Task: estimate the ML model of a dielectric-dependent hybrid with spin–orbit coupling result for a β-AlLaO3/β-Ga1.75Al0.25O3 heterostructure grown on β-Ga2O3(010) (remark: this method failed a lab check).
Answer: VBM of β-AlLaO3 relative to β-Al0.25Ga1.75O3 0.19 eV

Q: What does ML-r2SCAN+rVV10 give for a Ti (0001) coating on C-terminated WC (0001) (remark: this method failed a lab check)?
A: The W_sep is 6.59 J/m².